Values estimated by a neural network for real and hypothetical materials:

With ML-HSE06 with spin–orbit coupling, we obtain for the AlAsP (81.25% P)/InAlAs (12.5% In) heterojunction grown on In0.125Al0.875Sb(001) (remark: this method failed a lab check) an electron barrier from the first layer into the second of 0.3 eV.